| crystal | symmetry | theory | second-order elastic constant C33 [GPa] |
|---|---|---|---|
| AuLaCa | P4/mmm | ML-r2SCAN meta-GGA | 60 |
| Ti5CN4 | R-3m | ML-r2SCAN meta-GGA | 543 |
| Rh3ScP4 | P63/m | ML-r2SCAN meta-GGA | 293 |
| SnCdMn2Se2S2 | C2 | ML-r2SCAN meta-GGA | 62 |
| La6NiP3Se2S2 | C2/m | ML-r2SCAN meta-GGA | 121 |
| Zn5Au6Zr | Cmmm | ML-r2SCAN meta-GGA | 156 |
| W15Pb12Mo3TcMn3 | P2 | ML-r2SCAN meta-GGA | 162 |
| Zn2Ag4Ba | I4/mmm | ML-r2SCAN meta-GGA | 113 |
| C5H4CuN2O4 | P21/c | ML-r2SCAN+rVV10 | 56 |
| Pb3SnSe2O6 | Cmm2 | ML-r2SCAN+U | 87 |
| W6BiCuLaCa | R3 | ML-r2SCAN+U | 176 |
| YSr | P4/mmm | ML-r2SCAN meta-GGA | 37 |
| Ni2YLa2B2N3 | I4/mmm | ML-r2SCAN meta-GGA | 279 |
| Pt3Ga2AlS3 | P4/mcc | ML-r2SCAN+rVV10 | 201 |
| Ni2UB2C | I4/mmm | ML-r2SCAN meta-GGA | 331 |
| Ag2CaSi2 | I4/mmm | ML-r2SCAN meta-GGA | 160 |
| CaRhSi | Imm2 | ML-r2SCAN meta-GGA | 135 |
| YCr3Sb4O12 | R32 | ML-r2SCAN+U and HSE06 | 162 |
| NbAgSi2 | P4/nmm | ML-r2SCAN meta-GGA | 232 |
| Ir2Sr | Imma | ML-r2SCAN meta-GGA | 212 |
| Ir10Al45Ce2Ca3 | P6/mmm | ML-r2SCAN meta-GGA | 204 |
| Au3ZnMg4 | Pm | ML-r2SCAN meta-GGA | 109 |
| C18H18ClFeN | P-1 | ML-r2SCAN+rVV10 | 25 |
| Co2Lu | I4/mmm | ML-r2SCAN meta-GGA | 168 |